Surrogate-model predictions

litharge-type SnO, In replacing a Sn atom next to substitutional Y on the Sn sublattice by ML-estimated HSE06 => binding energy of the complex formed via In_Sn(-1) + Y_Sn(+1) → In_Sn–Y_Sn(0) 0.24 eV
polar orthorhombic HfO2, lutetium atom occupying a hafnium site paired with an extra, interstitial hafnium atom by surrogate HSE06 => reaction energy gain for Lu_Hf(-1) + Hf_i(+1) → Lu_Hf–Hf_i(0) 0.5 eV
α-Al2O3, Ba on Al's site next to Ti on Al's site by estimated HSE06 => Fermi-level-dependent binding energy at the conduction band's bottom -0.22 eV
cubic Y2O3, nearest-neighbor pair of a Fe_i interstitial and Sr at an Y site by surrogate HSE06 (remark: shallow levels aren't counted) => transition level above valence band (+2/+1) 1.65 eV
hexagonal La2O3, C-on-O substitution and Re occupying one La site side by side by surrogate HSE06 => pair binding energy at total charge +2 2.12 eV
wurtzite GaN, one F atom in place of a host N atom directly beside one Mn atom in an interstitial position by ML-estimated HSE06 => binding energy for E_F pinned at the valence band's top -2.45 eV
cubic BN, Re on B's site next to interstitial Be by ML-estimated HSE06 (remark: shallow levels aren't counted) => ε(+3/+2) above the valence band maximum 1.82 eV
monoclinic ZrO2, nearest-neighbor pair of Sr replacing a Zr atom and substitutional Mn on the Zr sublattice by ML-predicted HSE06 => neutral binding energy 0.88 eV
w-AlN, As_N-Ge_Al complex by ML-HSE06 (remark: shallow levels aren't counted) => energy of the +3/+2 transition above the valence band top 0.04 eV
cubic In2O3, 1NN complex of the Re_In substitutional defect with Lu at a site normally held by In by surrogate HSE06 => binding energy, neutral complex from neutral partners 0.1 eV
GaP (space group F-43m), C_P with a neighbouring V_P [-2], zinc-blende by estimated r2SCAN => migration barrier 2.63 eV
HfSiO4 (space group I41/amd), Mn on Hf's site next to a vacancy of O by ML-predicted HSE06 => pair binding energy (Mn_Hf(-2) + v_O(0) → Mn_Hf–v_O(-2)) 0.59 eV